Estimated by a model fitted to DFT

ML-predicted DFT-HSE06 predicts that the Sr_W–Nb_W complex in tungstenite (WS₂) (space group No. 194) (remark: shallow levels aren't counted) has a transition level above valence band (-1/-2) of 0.94 eV.